Properties predicted by machine learning:

| Crystal | Space group | Method | Result |
|---|---|---|---|
| RbCuNpTe3 | Cmcm | ML-r2SCAN+rVV10 shifted to the HSE06 gap | refractive index n$_c$ at 589 nm 3.15 |
| Mn$_3$LaS$_6$ | R3 | ML-r²SCAN | spontaneous magnetization 0.676 T |
| Cr$_{10}$H$_8$N$_2$O$_8$ | P2$_1$/c | ML-r2SCAN+rVV10 shifted to the HSE06 gap | estimated onset–gap separation (E$_{onset}$ − E$_{gap}$) 0.127 eV |
| Mn$_4$Co$_4$Ni | P-3m1 | ML-r²SCAN | DOS at E$_F$ 0.600 per eV per atom |